About these data: all values are estimated by a machine-learned model of the named method and are neither calculated nor measured. Some random noise has been added.

Modelling Zr on Si's site next to interstitial F in diamond cubic Si (Fd-3m) with surrogate HSE06, one finds that the binding energy (neutral defects, isolated defects minus complex) is 1.6 eV.
This section concerns Mo(110) on LaOCl(001) with oxygen at a coverage of 3/4 ML trapped beneath the film (remark: not checked against measurements), whose interfacial work of separation in surrogate r2SCAN is 0.2 J m-2.
Q: What is the surrogate r2SCAN interface segregation energy for chromium at an interstitial site at the interface of Ti2Pd on Si(110) (remark: an idealized interface)? A: -2.08 eV.
Here the complex binding energy (neutral pair from neutral constituents, positive means attraction) for Mn on Ga's site next to interstitial Cr in zinc-blende GaP (F-43m) is given by surrogate HSE06 as about 1.64 eV.
We report the surrogate r2SCAN dopant segregation energy for the PtGe2/Ge(111) heterointerface hosting the Al_Ge substitutional defect (remark: an idealized interface) as about -0.9 eV.
Estimated E_bind for neutral pair from neutral constituents (> 0 is attractive) for a vacancy of Si next to interstitial Zn in Si2N2O (Cmc21) (surrogate HSE06): about 9.6 eV.
Surrogate HSE06 | Te on O's site next to interstitial Al in rutile GeO2 (P42/mnm) | binding energy Eb (neutral pair from neutral constituents, isolated defects minus complex) | about -0.7 eV
Turning to Bi(0001) deposited over titanium impurities at 1.1e15 cm⁻² on MoSi2(110) (remark: not checked against measurements), the surrogate r2SCAN relaxed work of adhesion amounts to 2.41 J m-2.
With the surrogate HSE06 functional, the complex binding energy (neutral defects, positive = bound) for the Zn_Ge–F_Ge center in zinc-blende SiGe (an ordered alloy) works out to 1.1 eV.
